Estimates, from a fitted model

Columns: ML-estimated bulk modulus [GPa]; ML-estimated atomic volume [Å³]; ML-estimated shear modulus G [GPa]; ML-estimated modulus of elasticity [gigapascals]; ML-estimated θ_D [K]
Li₀.₄Na₀.₆RhO₂ | 130 10.3 62 150 462
MoCa₃O₆ | 120 12.9 60 160 505
Au₂InMn | 100 17.6 22.7 63 160
RePrGe | 100 21 49.5 130 243
GaNi₄Ce | 140 14.2 55 150 336
PdHgLa | 76 23 24.3 69 178
RbBiN4O12 | 24 14.1 11.5 30 237
SbAu | 68 23 17.8 52 151
Im3̄ Bi₁₂Os₄Nd | 80 26 32.0 80 169
CeB₂Ir₂O | 210 12.9 87 230 335
I4/mmm GaZnSr | 41 26 22.1 56 243
Cu₀.₁Rb₀.₉ | 3.4 76 1.18 3.0 70.9
P6/mmm LaNi2Te3 | 66 23 28.8 77 225
Na2Si4O9 | 110 10.7 63 150 692
Ni₃BaAs₂C₇N₁₀ | 34 16.6 17.4 44 284
Nb₂Hf | 140 19.5 28.2 75 185